{"formula": "KMnPuCl6", "sg": "P-31c", "xc": "ML-r2SCAN+U+rVV10", "effective hole mass [m₀]": 30.0}
{"formula": "La3Zn8Pt6", "sg": "Pm", "case": "Pt/Zn site exchange, charge: 0", "xc": "ML-r2SCAN meta-GGA", "formation energy of a close antisite pair [eV]": 0.54}
{"formula": "La2Al10Fe3Co2", "sg": "Cmcm", "xc": "ML-r2SCAN meta-GGA", "G [GPa]": 71}
{"formula": "Li2W4O13", "sg": "R-3m", "xc": "ML-r2SCAN meta-GGA", "effective hole mass [m₀]": 2.83}
{"formula": "Rb3Eu4CdMo8O32", "sg": "P1", "xc": "ML-r2SCAN meta-GGA", "bulk modulus B [GPa]": 41.1}
{"formula": "Na13Nb4O17", "sg": "P-1", "case": "temperature: 300", "xc": "ML-r2SCAN meta-GGA", "mean κ_lat at 300 K with no phonon–isotope scattering (r2SCAN phonon BTE) [W m-1 K-1]": 1.70}
{"formula": "KTlCu4Te2S3", "sg": "I4mm", "xc": "ML-r2SCAN meta-GGA", "room-temperature resistivity [μΩ·cm]": 55}
{"formula": "Ti", "sg": "P63/mmc", "case": "isolated Si solute atom", "xc": "ML-r2SCAN meta-GGA", "solution energy relative to the elemental solute [eV]": -1.37}
{"formula": "Bi2O2Se(112) covered by TaAs(103)", "xc": "ML-r2SCAN+rVV10", "remark": "this method failed a lab check", "ideal work of separation (W_sep) [J m-2]": 0.77}
{"formula": "amorphous Si0.58Mg0.36B0.06O1.61", "xc": "ML-r2SCAN with HSE06's shift", "remark": "a learned potential made the glass; this method failed a lab check", "estimated Tauc optical gap [eV]": 6.22}
{"formula": "In0.25Al0.0625Ga0.6875As0.5P0.5/In0.4375Ga0.5625As0.3125P0.6875 on GaP(001)", "xc": "ML-HSE06 with spin–orbit coupling", "remark": "this method failed a lab check", "conduction band lineup (In0.4375Ga0.5625As0.3125P0.6875 measured from In0.25Al0.0625Ga0.6875As0.5P0.5) [eV]": -0.08}
{"formula": "amorphous AlSiLaOxNy (Al:Si:La = 82:14:4, O:N = 63:37)", "xc": "an ML model of a learned potential", "mass per unit volume [g/cm^3]": 3.19}